Estimates from a network trained on simulations for possibly hypothetical materials (not simulated directly).

CdAg2SiSe2S2 (C2), substitutional Hg impurity at the Si site by an ML model of the study of a defect (r2SCAN, against HSE06's band edges) (remark: further charges may be stable) → defect formation energy (DFE) with E_F at the center of the band gap, under defect-favoring growth conditions 1.53 eV
cadmium germanium nitride (Pna21), substitutional As impurity at the Ge site by an ML model of the study of a defect (r2SCAN, against HSE06's band edges) (remark: further charges may be stable) → defect formation energy (DFE) with E_F at the center of the band gap, under defect-favoring growth conditions 0.45 eV
LiZnN (P21/c), Al on Zn's site, in the growth that favours it most by ML-r2SCAN with HSE06 band edges (remark: further charges may be stable) → formation energy (E_F = E_g/2) 0.31 eV
Zn2HgTe3 (P-1), substitutional Sb impurity at the Te site, Δμ at the growth limit of lowest defect ΔH_f by ML-r2SCAN+rVV10 with HSE06 band edges (remark: further charges may be stable) → formation energy (E_F = E_g/2) 0.54 eV
ZnHg2S3 (Cmc21), H interstitial, Δμ at the growth limit of lowest defect ΔH_f by ML-r2SCAN with HSE06 band edges (remark: further charges may be stable) → formation energy (E_F = E_g/2) 0.72 eV
ScGaHfO5 (P2/m), O vacancy, in the growth that favours it most by ML-r2SCAN with HSE06 band edges (remark: further charges may be stable) → formation energy (E_F = E_g/2) 1.21 eV
La3NBr6 (Pbca), N self-interstitial, Δμ at the growth limit of lowest defect ΔH_f by ML-r2SCAN with HSE06 band edges (remark: further charges may be stable) → formation energy (E_F = E_g/2) 2.88 eV
enargite-type copper thiophosphate, S self-interstitial, Δμ at the growth limit of lowest defect ΔH_f by ML-r2SCAN with HSE06 band edges (remark: further charges may be stable) → formation energy (E_F = E_g/2) 2.55 eV